Surrogate-model predictions

1. o-HfO2 in Pca21, Ba occupying one Hf site in the first coordination shell of an extra H atom between lattice sites: ML-predicted HSE06 (remark: shallow levels aren't counted) position of the +2/+1 level above the VBM 0.62 eV
2. 3C-SiC, Cl on the Si site next to interstitial H: ML-predicted HSE06 (remark: shallow levels aren't counted) +2/+1 thermodynamic level (from VBM) 1.34 eV